Estimates, from a fitted model

# ML-estimated transverse sound velocity [km/s]; ML-estimated hardness [GPa]; ML-estimated thermal conductivity [W/(m K)]
Sr3Bi2Te6, 1.78, 0.98, 0.75
Ca5Cd2Be2Sb6 (calcium cadmium beryllium antimonide), 2.36, 2.92, 1.7
K2CsAlAs2 (Ibam), 1.72, 1.59, 0.80
Sr0.9Be0.1AgSb (strontium beryllium silver antimonide), 2.21, 2.35, 1.5
F2, 1.38, 0.52, 2.3
intermetallic ZrBiHf, 1.98, 3.29, 10
Cr2C (dichromium carbide), 4.31, 15.3, 10
K8Zn16.39Cu1.61Sb28, 1.93, 2.08, 1.3